Rough figures, taken from calculations and perturbed at random

approximate HSE06 gives interstitial F next to interstitial H in monoclinic HfO2 in P21/c (remark: F_i–H_i can rearrange into a lower defect) a (0/2−) defect level above the top of the valence band of 4.7 eV.
approximate HSE06 predicts that the N–vacancy complex (N_O–v_Y) in cubic Y2O3 in Ia-3 has a (4+/2+) defect level above the top of the valence band of 1.34 eV.
approximate HSE06 predicts that the C–Zn complex (C_Al–Zn_Al) in sapphire (Al2O3) has a (0/−) defect level above the top of the valence band of 5.65 eV.
approximate HSE06 predicts that the Se–Te complex (Se_Si–Te_Si) in diamond cubic Si has a (+/0) defect level above the top of the valence band of 1.33 eV.
approximate HSE06 predicts that an O interstitial (O_i) in monoclinic ZrO2 in P21/c has a (2+/0) defect level above the top of the valence band of 1.02 eV.
approximate HSE06 gives the As–S complex (As_C–S_C) in cubic diamond (C) (remark: As_C–S_C(+1) has rearranged away from the named sites; the host may rearrange around As_C–S_C(+1); As_C–S_C(0) has rearranged away from the named sites; the host may rearrange around As_C–S_C(0)) a (+/0) defect level above the top of the valence band of 2.64 eV.
approximate HSE06 gives the As–Ti complex (As_Si–Ti_Si) in 4H-SiC a (+/0) defect level above the top of the valence band of 2.73 eV.
approximate HSE06 predicts that Zn-site Li (Li_Zn) in InGaZnO4 in P2/m (ordered alloy structure) has a (0/−) defect level above the top of the valence band of 0.83 eV.
approximate HSE06 gives the Ga–O complex (Ga_Al–O_N) in w-AlN a (+/−) defect level above the top of the valence band of 5.15 eV.
approximate HSE06 gives O-site N (N_O) in rock-salt MgO (remark: N_O(+4) may not be converged) a (4+/3+) defect level above the top of the valence band of 0.14 eV.
approximate HSE06 gives the Be–Be complex (Be_Ga–Be_Ga) in monoclinic Ga2O3 a (−/2−) defect level above the top of the valence band of 1.75 eV.